Estimates, from a fitted model

# ML-estimated volume per atom [Å³ per atom]; ML-estimated bulk modulus [GPa]; ML-estimated thermal conductivity [W/(m K)]; ML-estimated melting point [K]; ML-estimated ΔH_f [eV per atom]
Tb4N2O3, 15.26, 138, 2.9, 2192, -2.99
Rb3Gd2Si4NbO15, 15.33, 69, 1.5, 1632, -3.13
Cs3Y0.98Ce0.02F6, 24.0, 26.1, 1.0, 1164, -3.55
Pd2Sc6O, 18.48, 99, 3.8, 1617, -1.23
NaH2CSeBr3O4, 18.29, 14.3, 0.9, 457, -0.95
Co2Nb2H4PbO10, 10.43, 90, 1.4, 1138, -1.77
Ca5B3ClO9, 13.13, 88, 2.7, 1759, -3.17
TlRb4F5, 22.8, 25.6, 0.70, 851, -2.60
Be3Li10Si7O22, 9.93, 90, 4.4, 1512, -2.93
CsNbS2O7, 16.73, 22.1, 1.5, 954, -1.99
Ag3NaGeS4, 22.2, 42.8, 0.33, 999, -0.47
NdCa2Si2ClO7, 14.31, 94, 1.8, 1866, -3.40
Ho3Mn3SiAu2, 19.78, 95, 2.1, 1618, -0.60
Tl2Te0.95S0.05Cl6, 28.6, 20.4, 0.47, 719, -0.86
Mn7As4Br2O16, 13.86, 86, 2.5, 1484, -1.82
Tl2GeTe2AuS3 [Pmmn], 27.0, 26.7, 0.48, 834, -0.26
VSO3F, 13.09, 29.2, 2.3, 723, -1.95
SiTeH11Se5O, 16.78, 10.9, 1.2, 422, -0.33
Ga3Yb [Pm-3m], 19.04, 69, 32, 1086, -0.47
BaSr3NaB6, 21.3, 47.1, 3.6, 1472, -0.22
NiRe4Si2, 13.30, 294, 10, 2035, -0.28
Au3CeBi2, 24.0, 81, 12, 1090, -0.48
Tb4GaAsS9, 21.5, 68, 0.9, 1465, -1.73
KSeNS2, 24.4, 14.2, 1.1, 509, -0.28